Source of all values: a machine-learned model estimating the named method's output, not calculations or measurements. Some random noise has been added.

The ML-predicted r²SCAN result for the relaxed interfacial work of separation of the Ta(110)/baddeleyite-type HfO2(-111) boundary decorated with 9.2 atoms/nm² of chlorine (remark: not checked against measurements) is about 0.1 J/m².
For the Br–vacancy pair (v_Ge–Br_Ge) in germanium, the association energy (energy cost of separating the pair) for neutral pair from neutral constituents at the ML-predicted HSE06 level of theory is 2.40 eV.
Density functional theory with ML-predicted HSE06 puts the binding energy of the complex (isolated defects minus complex) for neutral defects for As on Hf's site next to interstitial B in HfZrO4 (Pc, an ordered alloy) at about 3.3 eV.
According to ML-predicted HSE06, the pairing energy (energy released on pairing) for neutral pair from neutral constituents for the complex formed by a vacancy and substitutional Cl (Vac_Ge–Cl_Ge) in α-Ge equals 1.9 eV.
For the interfacial work of separation (both surfaces relaxed, impurity retained by the one that binds it more strongly) of the Nb(110)/MgO(001) junction incorporating boron at a dose of 1.3e15 cm^-2 (remark: not checked against measurements), ML-predicted r²SCAN yields 0.3 J/m².
The impurity-modified work of separation obtained with ML-predicted r²SCAN for an interface holding 7.5 atoms of boron per square nanometre between TiN(001) and WC-terminated W2C(110) (remark: not checked against measurements) is 1.59 J/m².
Evaluating the Eb (positive means attraction) for neutral defects for the O_{i}–Sb_{Si} center in alpha-quartz silicon(IV) oxide with ML-predicted HSE06 gives 4.8 eV.
The entry for a C_Sn-Va_Sn pair in rutile SnO2 (No. 136) records the ML-predicted HSE06 association energy (neutral pair from neutral constituents, positive if bound) as about 1.1 eV.
The predicted binding energy of the complex (neutral pair from neutral constituents, energy cost of separating the pair) for interstitial Ag next to interstitial Ag in α-quartz SiO2 (P3221), using ML-predicted HSE06, is 0.44 eV.
The ML-predicted r²SCAN number for the bulk-to-interface segregation energy of substitutional phosphorus sitting between the ZrNi2Ga film and the Ge(110) surface (remark: an idealized interface) is -1.9 eV.
The ML-predicted r2SCAN+rVV10 prediction for the relaxed separation work (lower of the values for leaving the impurity on the film or on the substrate) of a layer of Co(0001) on a substrate of YOF(0001) with 2.7e14 atoms/cm² of chlorine sandwiched between them (remark: this method failed a lab check: a work of adhesion's change between two substrates) is 0.4 J/m².
The value we adopt for the ML-predicted r²SCAN dopant segregation energy (positive if the dopant prefers the semiconductor interior to every interface site) of molybdenum at an interstitial site in the interfacial region of Ag/Ge(110) (remark: an idealized interface) is -1.11 eV.
